ML estimates for known or invented materials:

At the ML model of a dielectric-dependent hybrid+SOC level, the β-AlGaO₃/β-AlIn₀.₅Ga₀.₅O₃ heterojunction grown on β-Ga₂O₃(001) (remark: this method failed a lab check) shows a valence band offset Ev(first layer) − Ev(second layer) of -0.17 eV.